Every entry in this file is a machine-learned estimate of what the listed functional would return, not a calculated or measured result. Some random noise has been added.

Modelling the V_Mo defect directly beside In on the Te sublattice in monolayer MoTe2 with surrogate HSE06, one finds that the neutral-state binding energy is 2.0 eV.
For TiO2 (P42/mnm) containing an empty O lattice site and one Y atom in place of a host Ti atom as nearest neighbours (remark: all defects neutral), we find the surrogate HSE06 pairwise binding energy to be 2.42 eV.
We consider the 1NN complex of a single H interstitial with a single Bi atom replacing O in α-quartz SiO2 (remark: all defects neutral), for which the surrogate HSE06 binding energy is 3.3 eV.
According to surrogate HSE06, the neutral-pair binding energy for the nearest-neighbour pair of the Cu interstitial and Sn occupying one Ge site in germanium equals about 0.0 eV.
